Estimated by a model fitted to DFT

| formula | functional | remark | result |
|---|---|---|---|
| LaOF(101) covered by Co2FeSi(111) | estimated r²SCAN+rVV10 | this method failed a lab check: work of separation | work of separation (WoS) 1.45 J/m2 |
| SrCaGe(001) covered by Ru(0001) | estimated r²SCAN+rVV10 | this method failed a lab check: work of separation | work of separation (WoS) 2.25 J/m2 |
| SrGa4(112) covered by LaMg(100) | estimated r²SCAN+rVV10 | - | work of separation (WoS) 1.79 J/m2 |
| IrP3(100) covered by ThP(100) | estimated r²SCAN+rVV10 | this method failed a lab check: work of separation | work of separation (WoS) 2.06 J/m2 |
| Co(0001)/α-MoB-structured WB(112) | estimated r²SCAN+rVV10 | this method has passed no lab check, and failed one on pairs that react | interfacial cleavage energy 4.32 J/m2 |
| R32 Ni3S2(01-12) on Pm-3m TiIr3(110) | estimated r²SCAN+rVV10 | - | work of separation (WoS) 4.64 J/m2 |
| Bi2GeTe4(0001) covered by Hf(10-11) | estimated r²SCAN+rVV10 | this method failed a lab check: work of separation | work of separation (WoS) 2.08 J/m2 |
| Pt2Si(100) covered by ZrPtGe(100) | estimated r²SCAN+rVV10 | - | work of separation (WoS) 3.86 J/m2 |
| Al(111) on Ta2B(101) (CuAl2 structure) | estimated r²SCAN+rVV10 | this method has passed no lab check, and failed one on pairs that react | interfacial cleavage energy 3.69 J/m2 |
| RuP2(001) covered by BaAg2(011) | estimated r²SCAN+rVV10 | this method failed a lab check: work of separation | work of separation (WoS) 1.68 J/m2 |
| Sr2Ta2O7(010) covered by PtP2(110) | estimated r²SCAN+rVV10 | - | work of separation (WoS) 0.68 J/m2 |
| Ni3C(10-14) covered by HfRu(100) | estimated r²SCAN+rVV10 | - | work of separation (WoS) 5.3 J/m2 |
| MgO(100) covered by TiO(20-1) | estimated r²SCAN+rVV10 | this method failed a lab check: work of separation | work of separation (WoS) 2.24 J/m2 |
| MgGeN2(010) covered by Rh2O3(100) | estimated r²SCAN+rVV10 | - | work of separation (WoS) 3.29 J/m2 |
| AgScO2(01-12) covered by Li(110) | estimated r²SCAN+rVV10 | this method failed a lab check: work of separation | work of separation (WoS) 1.59 J/m2 |
| SrBi2O4(100) covered by DyH2(110) | estimated r²SCAN+rVV10 | this method failed a lab check: work of separation | work of separation (WoS) 0.72 J/m2 |
| Ti2AlN(10-10) covered by Ti3Al(10-10) | estimated r²SCAN+rVV10 | - | work of separation (WoS) 2.95 J/m2 |
| R32 Ni3Se2(10-11) on P-3m1 Ta2C(01-11) | estimated r²SCAN+rVV10 | - | work of separation (WoS) 2.39 J/m2 |
| Cd(0001)/Ta-terminated aluminium diboride-structured TaB2(0001) | estimated r²SCAN+rVV10 | this method has passed no lab check, and failed one on pairs that react | interfacial cleavage energy 3.08 J/m2 |
| SrHCl(001) covered by In(001) | estimated r²SCAN+rVV10 | this method failed a lab check: work of separation | work of separation (WoS) 0.24 J/m2 |
| TaAs2(20-1) covered by YNi2(100) | estimated r²SCAN+rVV10 | - | work of separation (WoS) 2.94 J/m2 |
| ZrB2(0001) covered by MoSi2(001) | estimated r²SCAN+rVV10 | - | work of separation (WoS) 4.68 J/m2 |
| Fm-3m TbN(100) on P41212 SiO2(001) | estimated r²SCAN+rVV10 | - | work of separation (WoS) 2.91 J/m2 |
| Cu2ZnGeS4(001) covered by zinc-blende BN(100) | estimated r²SCAN+rVV10 | - | work of separation (WoS) 1.5 J/m2 |
| ZrTe(10-11) covered by PtIn2(110) | estimated r²SCAN+rVV10 | - | work of separation (WoS) 1.93 J/m2 |
| ThSe(100) covered by Fe(110) | estimated r²SCAN+rVV10 | - | work of separation (WoS) 2.55 J/m2 |
| Hf3Te2(001) covered by WB2(0001) | estimated r²SCAN+rVV10 | - | work of separation (WoS) 1.88 J/m2 |
| Ti(0001) covered by YGe3(001) | estimated r²SCAN+rVV10 | - | work of separation (WoS) 3.36 J/m2 |
| TaP(101) covered by Ti2GaC(10-10) | estimated r²SCAN+rVV10 | - | work of separation (WoS) 2.29 J/m2 |
| ZrSi2(001) covered by Fe(100) | estimated r²SCAN+rVV10 | - | work of separation (WoS) 4.29 J/m2 |
| Ta2Si(112) covered by Ti6O(0001) | estimated r²SCAN+rVV10 | - | work of separation (WoS) 4.93 J/m2 |
| Fm-3m ZrC(100) on Cmcm ScGe(111) | estimated r²SCAN+rVV10 | - | work of separation (WoS) 1.9 J/m2 |